Machine-learning estimates, not calculations

- P21/m In6S7(100) on F-43m SiGe(110): ML-predicted r²SCAN+rVV10 work of separation per unit area 1.59 J m⁻²
- hexagonal Dy(10-11) covered by tetragonal TiAl(101): ML-predicted r²SCAN+rVV10 work of separation per unit area 2.64 J m⁻²
- cubic ScF3(100) covered by ZrSi2-type HfGe2(010): ML-predicted r²SCAN+rVV10 (remark: this method failed a lab check: work of separation) work of separation per unit area 0.87 J m⁻²
- NaCl-type NdTe(100) covered by tetragonal ZrS(001): ML-predicted r²SCAN+rVV10 work of separation per unit area 0.74 J m⁻²
- Pm-3m SrMnO3(100) on Pnma BaCO3(101): ML-predicted r²SCAN+rVV10 work of separation per unit area 1.15 J m⁻²
- R-3m SrZrN2(10-14) on P41212 SiO2(001): ML-predicted r²SCAN+rVV10 work of separation per unit area 2.67 J m⁻²
- R-3m Ba2PCl(01-12) on F-43m AlP(111)B: ML-predicted r²SCAN+rVV10 work of separation per unit area 0.53 J m⁻²
- Fm-3m Pt(111) on Fm-3m NiSi2(110): ML-predicted r²SCAN+rVV10 work of separation per unit area 3.87 J m⁻²
- tetragonal Ba2HfS4(110) covered by fluorite-type DyH2(110): ML-predicted r²SCAN+rVV10 (remark: this method failed a lab check: work of separation) work of separation per unit area 0.98 J m⁻²
- P42/mnm RuO2(100) on F-43m CdSe(110): ML-predicted r²SCAN+rVV10 (remark: this method failed a lab check: work of separation) work of separation per unit area 0.81 J m⁻²
- cubic MgPd(110) covered by cubic TbHg(111): ML-predicted r²SCAN+rVV10 work of separation per unit area 2.07 J m⁻²
- hexagonal NiSb(10-10) covered by cementite-type Cr3C(011): ML-predicted r²SCAN+rVV10 work of separation per unit area 3.05 J m⁻²